A fitted model's guesses for real and hypothetical materials (not simulated directly)

* Ba$_{3}$P$_{2}$Te$_{6}$ [R$\bar{3}$c]: ML-r2SCAN+rVV10 (remark: without LO-TO splitting) highest-frequency Γ mode without LO–TO splitting 346 cm⁻¹
* PbCu2O2 [C2/c]: ML-r2SCAN (remark: without LO-TO splitting) highest-frequency Γ mode without LO–TO splitting 585 cm⁻¹
* wolframite nickel(II) tungstate: ML-r2SCAN+U (remark: without LO-TO splitting) highest-frequency Γ mode without LO–TO splitting 898 cm⁻¹
* LiYZnP$_{2}$ [P3m1]: ML-r2SCAN+rVV10 (remark: without LO-TO splitting) highest-frequency Γ mode without LO–TO splitting 399 cm⁻¹